Estimates for ideal, clean interfaces

- I4/mcm Nb5Si3(100) on Pm-3m YZn(100): ML-predicted r2SCAN+rVV10 work of separation per unit area 3.21 J m-2
- Pm-3m ThTe(110) on Pm-3m CsPbF3(110): ML-predicted r2SCAN+rVV10 (remark: this method failed a lab check: work of separation) work of separation per unit area 1.16 J m-2
- α-Al(110) on AlB2-type ThNi2(0001): ML-predicted r2SCAN+rVV10 work of separation per unit area 3.8 J m-2
- orthorhombic NbB(001) on cubic ScSb(100): ML-predicted r2SCAN+rVV10 work of separation per unit area 2.32 J m-2